ML estimates for materials that may not exist (not first-principles results).

tetragonal Ti<sub>2</sub>P<sub>2</sub>VTe in P4mm | ML-DFT-r2SCAN | shear modulus 52 GPa
tetragonal ThCu<sub>2</sub>As<sub>2</sub>PPd<sub>4</sub> in I4/mmm | ML-DFT-r2SCAN | resistivity at 300 K 31.6 μΩ cm
monoclinic Sc<sub>15</sub>Os<sub>5</sub>C<sub>19</sub> in P2/m, (001) face | ML-RPBE | adsorption energy of Cl by RPBE -1.78 eV
GaAsSb (Sb content 87.5%)/Al<sub>0.1875</sub>Ga<sub>0.8125</sub>As<sub>0.5625</sub>Sb<sub>0.4375</sub> heterojunction on GaAs(001) | ML-HSE06+SOC (remark: this method failed a lab check) | hole barrier from the first layer into the second 0.54 eV
HgCd2Te2S in Cmc21, (010) surface | ML-r²SCAN+rVV10 | surface energy 0.32 J/m²
P63/mcm Hf5Al3N(10-10) on I4/mmm Ba3In2O6(001) | ML-r²SCAN+rVV10 with HSE06 band edges (remark: this method failed a lab check) | electron barrier -0.45 eV
amorphous Sb28Ga13S33Se26 | ML-r²SCAN+D3 (remark: a learned potential made the glass) | estimated gap without tail states 1.62 eV
tetragonal NaBiSe<sub>2</sub> in P4<sub>1</sub>2<sub>1</sub>2, (111) face | ML-r²SCAN+rVV10 | ionization potential 4.92 eV
Tl(10-10)/1L phosphorene junction | ML-r²SCAN+rVV10 with HSE06 band edges (remark: this method failed a lab check) | electron barrier 0.31 eV
ScTaFeCo in C2/m | ML-DFT-r2SCAN | plasma frequency 3.39 eV
monoclinic HfGe<sub>2</sub>O<sub>6</sub> in C2/c, Hf-site Mn | ML-DFT-HSE06 (remark: further charges may be stable) | transition level above valence band (0/-1) 2.36 eV
CuAu(101)/NbO(110) | ML-r²SCAN+rVV10 (remark: this method failed a lab check) | work of separation 2.58 J/m²
Ga solute in Al at 550 K | ML-DFT-r2SCAN | free energy of segregation to grain boundaries -0.23 eV
trigonal InSiS<sub>3</sub> in P-31m | ML-r²SCAN+rVV10 (remark: without LO-TO splitting) | top optical phonon 591 cm⁻¹
VSb<sub>2</sub>/AlP(001) contact | ML-r²SCAN with HSE06 band edges (remark: this method failed a lab check) | electron barrier 0.78 eV
orthorhombic Ti<sub>5</sub>Cr<sub>4</sub>N in Immm, Cr/N site exchange, charge: 0 | ML-DFT-r2SCAN | energy to exchange two nearby atoms 2.53 eV
melt-quenched amorphous Ge–As–Sb (23 at.% Ge, 68 at.% As and 9 at.% Sb) | ML-r²SCAN+rVV10 (remark: a learned potential made the glass) | density 5.05 g/cm³
tetragonal BaTi<sub>3</sub>Ga<sub>2</sub>As<sub>2</sub>O<sub>13</sub> in P4/nmm | ML-DFT-r2SCAN (remark: without LO-TO splitting) | top optical phonon 907 cm⁻¹
trigonal La<sub>6</sub>FeSn<sub>2</sub>Se<sub>14</sub> in P3 | ML-DFT-r2SCAN (remark: without LO-TO splitting) | top optical phonon 264 cm⁻¹
orthorhombic Pd<sub>6</sub>Hg<sub>2</sub>Tl in Cmmm, (110) face | ML-DFT-r2SCAN | work function 4.56 eV
MoGe<sub>2</sub>(001)/La<sub>2</sub>TiO<sub>5</sub>(100) stack, coincidence cell 2 | ML-r²SCAN+rVV10 (remark: this method failed a lab check) | work of separation 1.59 J/m²
cubic Cs<sub>2</sub>NaScF<sub>6</sub> in Fm-3m | ML-r²SCAN+rVV10 | mean electron mass 16.6 electron masses
rhombohedral Cu<sub>2</sub>Cd<sub>3</sub>P<sub>10</sub> in R3m, missing P atom | ML-DFT-HSE06 (remark: further charges may be stable) | transition level above valence band (0/-1) 1.12 eV
a-ZrO<sub>2</sub> with a Pt<sub>3</sub>Nb overlayer, interfacial oxygen 4.5 nm⁻² | ML-DFT-r2SCAN (remark: a learned potential made the glass) | unrelaxed work of separation 3.50 J/m²
a-ZrO<sub>2</sub> with an IrBa overlayer | ML-DFT-r2SCAN (remark: a learned potential made the glass; this method failed a lab check) | effective work function 3.57 eV
orthorhombic MgAg<sub>6</sub>Ga<sub>2</sub> in Imm2 | ML-DFT-r2SCAN | plasma frequency 6.38 eV
melt-quenched amorphous silicon germanium zirconium oxide (Si<sub>0.56</sub>Ge<sub>0.35</sub>Zr<sub>0.09</sub>O<sub>2</sub>) | ML-r²SCAN+rVV10 (remark: a learned potential made the glass) | Young's modulus 58 GPa
melt-quenched amorphous Ge–Te–Se (28 at.% Ge, 58 at.% Te and 14 at.% Se) | ML-r²SCAN+rVV10 (remark: a learned potential made the glass) | formation energy 0.01 eV/atom
AlGaAs (Al content 6.25%)/GaP heterojunction on GaAs(001) | ML-HSE06+SOC (remark: this method failed a lab check) | electron barrier from the first layer into the second -0.01 eV
orthorhombic Cd<sub>4</sub>Te<sub>3</sub>S in Pmm2, Cd-site Th | ML-r²SCAN+rVV10 with HSE06 band edges (remark: further charges may be stable) | transition level above valence band (+1/0) 1.28 eV
Cu<sub>3</sub>Sn(001)/La<sub>2</sub>Hf<sub>2</sub>O<sub>7</sub>(110) stack | ML-r²SCAN+rVV10 (remark: this method failed a lab check) | work of separation 0.66 J/m²
cubic Sr<sub>3</sub>In in Fm-3m | ML-DFT-r2SCAN | plasma frequency 2.79 eV